Learned estimates of DFT results for possibly hypothetical materials (not first-principles results).

1. Hf5GeB2 (space group I4/mcm): ML-r2SCAN, from the Fermi surface mean intraband plasma frequency 2.77 eV
2. Si0.47La0.43B0.1O1.735 glass: ML-r2SCAN+rVV10 (remark: a learned potential made the glass) density ρ 4.37 g/cm³
3. cubic TiN (100) on tetragonal ZnGa2Se4 (001): ML-r2SCAN+rVV10 (remark: this method failed a lab check) separation work 1.14 J/m²
4. CuSc2O3(TeO3) (space group P21/c): ML-HSE estimated E_gap 3.08 eV